Estimates, from a fitted model

Columns: ML-estimated formation enthalpy [eV/atom]; ML-estimated average volume per atom [Å³]; ML-estimated bulk modulus [GPa]; ML-estimated linear expansion coefficient [10⁻⁶ K⁻¹]; ML-estimated Youngs modulus [GPa]
ZrH4Se2O10 (Fddd) | -1.43 12.01 37.3 17.9 52
NiCl0.2Br1.8 | -0.75 24.1 20.6 24.1 30.2
LaCo0.94Nb0.06O3 | -2.64 11.25 149 11.4 181
Bi2Ru | 0.08 23.9 87 12.5 104
SmNb0.94Co0.06 | 0.01 24.7 70 10.5 57
EuP5O14 | -2.60 13.08 51 11.4 76
La0.9Bi0.1F3 (P-3c1, #165) | -4.21 13.96 89 17.0 98
Eu8O3 | -1.73 29.2 33.5 25.1 46.0